* Cs6Ni3As2P4 (Cmcm): ML-r2SCAN incompressibility 20.6 GPa
* ordered K0.5Na0.5TlO (Cm): ML-r2SCAN+D4 (remark: without LO-TO splitting) highest phonon wavenumber at q = 0 (without LO–TO splitting) 408 cm-1
* AlGeP2 (I-42d), V(Al)⁰ defect, Al-rich: ML-r2SCAN formation energy E_f 2.91 eV
* Sr2Au4Ga (P21/m): ML-r2SCAN ω_p 3.48 eV